* MgSrB2O5 (#14), substitutional nitrogen on the oxygen site: ML-DD-RSH-CAM (remark: further charges may be stable) trap level Et − Ev (+1/0) 2.26 eV
* ordered AlAs0.75P0.25 (#25), phosphorus-on-aluminum antisite: ML-DFT-HSE06 (remark: further charges may be stable) trap level Et − Ev (+1/0) 1.30 eV
* LaRhO3 (Pnma), interstitial H: ML-r2SCAN with HSE06 band edges (remark: further charges may be stable) trap level Et − Ev (+1/0) 1.80 eV
* W2MoCdSe7 (#29), substitutional antimony on the selenium site: ML-DFT-HSE06 (remark: further charges may be stable) trap level Et − Ev (+1/0) 0.07 eV
* LaNbS4 (I41/a), interstitial Nb: ML-DFT-HSE06 (remark: further charges may be stable) trap level Et − Ev (+1/0) 1.69 eV
* Ge2TeS6 (#5), native sulfur interstitial: ML-DFT-HSE06 (remark: further charges may be stable) trap level Et − Ev (+1/0) 0.49 eV
* NbCu3Te4 (#215), substitutional iodine on the tellurium site: ML-r2SCAN+rVV10 with HSE06 band edges (remark: further charges may be stable) trap level Et − Ev (+1/0) 1.06 eV
* ZnGa2SiP4 (I-42m), Sn on Ga's site: ML-DD-RSH-CAM (remark: further charges may be stable) trap level Et − Ev (+1/0) 2.18 eV